HgMg<sub>3</sub>Te<sub>4</sub> [P-43m], V<sub>Mg</sub> migration, ion charge: 2, path: the easiest | ML-HSE06 on a learned potential's paths | diffusion barrier 0.85 eV
Ni<sub>2</sub>MnO<sub>3</sub> [P-3m1] | ML-r2SCANh (remark: without LO-TO splitting) | highest Γ-point phonon frequency 553 cm-1
β-(Al<sub>0.75</sub>In<sub>0.25</sub>)<sub>2</sub>O<sub>3</sub>–β-(Al<sub>0.25</sub>Ga<sub>0.75</sub>)<sub>2</sub>O<sub>3</sub> heterointerface, pseudomorphic on β-Ga<sub>2</sub>O<sub>3</sub>(010) | an ML model of a dielectric-dependent hybrid with spin–orbit coupling (remark: this method failed a lab check) | conduction-band edge of β-Al<sub>0.5</sub>Ga<sub>1.5</sub>O<sub>3</sub> above that of β-Al<sub>1.5</sub>In<sub>0.5</sub>O<sub>3</sub> -0.32 eV
Sr<sub>4</sub>PbTe<sub>5</sub>(01-12) surface [R-3m] | ML-r2SCAN+rVV10 | surface formation energy 0.51 J/m2